Calculated results with some random noise added

approximate HSE06 run on monoclinic HfO₂ [P2₁/c, no. 14], Al dopant on a Hf site complexed with a Ca dopant on a Hf site (Al_{Hf}–Ca_{Hf}) (remark: the host may rearrange around Al_Hf–Ca_Hf(-1)) finished: (-3/-1) charge transition level above the VBM = 1.83 eV
approximate HSE06 run on corundum (Al₂O₃), Hf dopant on an Al site complexed with the O self-interstitial (Hf_{Al}–Oᵢ) finished: pairing energy for (Hf_{Al}–Oᵢ)⁺¹ formed from Hf_{Al}⁺¹ + Oᵢ⁰ (energy cost of separating the pair) = 1.07 eV
approximate HSE06 run on beta-SiC, Al dopant on a Si site complexed with a Si vacancy (Al_{Si}–V_{Si}) (remark: Al_Si–v_Si(0) can rearrange into a lower defect; Al_Si–v_Si can rearrange into a lower defect; Al_Si(0) may not be converged; v_Si can rearrange into a lower defect) finished: pairing energy for (Al_{Si}–V_{Si})⁰ formed from Al_{Si}⁰ + V_{Si}⁰ (energy cost of separating the pair) = 0.23 eV